Surrogate-model predictions

When Na substituting for Hf next to a Li_i interstitial in monoclinic HfO2 (space group P21/c) is calculated with ML-predicted HSE06 (remark: shallow levels aren't counted), the thermodynamic 0/-2 level above the valence band is 1.34 eV.
When the In_Zr-Y_Zr pair in monoclinic ZrO2 is calculated with estimated HSE06 (remark: shallow levels aren't counted), the thermodynamic 0/-2 level above the valence band is 1.17 eV.
When substitutional S on the O site paired with one Zn atom in place of a host In atom at nearest-neighbour distance in c-In2O3 is calculated with ML-HSE06 (remark: shallow levels aren't counted), the ε(+5/+3) − E_V is 1.19 eV.
When a complex of F replacing a N atom and interstitial N in wurtzite GaN is calculated with ML-estimated HSE06 (remark: shallow levels aren't counted), the ε(+1/-1) − E_V is 3.08 eV.